Estimates, from a fitted model

# ML-estimated average volume per atom [Å³]; ML-estimated Young's modulus [gigapascals]; ML-estimated Debye temperature [K]; ML-estimated heat conductivity [W/(m K)]
CuSi₂Mo₂C (P4/mmm, No. 123) 12.8, 260, 452, 15.7
YSi₃ 17.7, 130, 468, 19.1
YV 22, 69, 251, 14.8
BaSc0.02Y0.98FeCuO4.95 12.8, 160, 405, 4.23
ZrBa₂ 45, 21, 123, 4.31
LaCrSiO₅ 11.8, 200, 547, 3.96
V₈Pb₄CO₂₆ 13.2, 74, 319, 1.43
SrHf(PO₄)₂ 13.4, 110, 429, 2.88
Ca₄GaCN₅ 14.6, 100, 427, 2.74
Na₃In₃As₄ 25, 44, 217, 1.91
DyAl₃Ga₄O₁₂ 10.0, 260, 630, 4.31
HfCu2Ag2Te4 26, 46, 174, 0.78
CdGaAgSe3 26, 46, 191, 0.73
SrCeHo₂NbO₈ 13.9, 180, 412, 1.29
Cs6SrGe3I20 44, 14, 102, 0.336
TlSe₂ 28, 28, 137, 0.61